To the reader: each result here is what a machine-learned model estimates the named functional would give, not a calculation or measurement. Some random noise has been added.

Here the relaxed separation work (lower of the values for leaving the impurity on the film or on the substrate) for the Pt(001)/PtCoO₂(11-20) (delafossite type) interface after the addition of 9.2e14 Al atoms per square centimetre (remark: this method has passed no lab check, and failed one on pairs that react) is given by ML-estimated r2SCAN+rVV10 as 3.8 J/m^2.
For Rh₂Si on Si(111) with a single Te atom replacing Si at the interface (remark: an idealized interface), we find the ML-estimated r²SCAN solute segregation energy (energy with the dopant at its preferred interface site less that with it in the semiconductor) to be about -1.89 eV.
In this work, the segregation energy (final minus initial energy as the dopant leaves the semiconductor interior for the best interface site) for an interface between Pd₅In₃ and Si(111) containing Te occupying one Si site (remark: an idealized interface) at the ML-estimated r²SCAN level is about -1.93 eV.
The ML-estimated HSE06 value of the pair binding energy (neutral pair from neutral constituents, isolated defects minus complex) for the Li-Sn pair (Li$_\text{i}$–Sn$_\text{Si}$) in zinc-blende SiGe (alloy with ordered site occupancy) is 0.1 eV.
We consider a substitutional Sb atom sitting between the Zr₂Rh film and the Ge(111) surface (remark: an idealized interface), for which the ML-estimated r²SCAN segregation energy per atom (most stable interface position minus a position inside the semiconductor) is about -1.38 eV.
At the ML-estimated HSE06 level, the binding energy Eb (> 0 is attractive) for neutral defects for a complex of Sc in an interstitial position and a Si atom occupying an In lattice site (Sc_i–Si_In) in CuAu-I ordered In0.5Ga0.5As (an ordered alloy) is about -0.21 eV.
[ML-estimated HSE06] The binding energy (positive if they attract) (between neutral defects) for Si on Al's site next to interstitial Ni in theta-Al2O3 (C2/m) is about 0.56 eV.
For a system consisting of the Bᵢ–Y_Si pair in diamond cubic silicon (No. 227), the ML-estimated HSE06 binding energy (positive if they attract) (between neutral defects) is about 4.0 eV.
Within the ML-estimated HSE06 approximation, the interstitial trapping energy (energy before capture minus energy after, neutral charge states throughout) for a vacancy decorated with two Ga on adjacent substitutional sites in diamond-cubic Ge (Fd-3m) with one F atom in an interstitial position attached takes the value 2.8 eV.
When the RuAl(110)/WC-ended W₂C(110) (ζ-Fe2N type) interface after the addition of F at 2.5 atoms per nm² (remark: not checked against measurements) is treated with ML-estimated r²SCAN, the relaxed interfacial work of separation is about 2.9 J/m^2.
In this work, the binding energy (positive if they attract) (between neutral defects) for Hf on Si's site next to interstitial O in diamond cubic Si (Fd-3m) at the ML-estimated HSE06 level is about 1.82 eV.
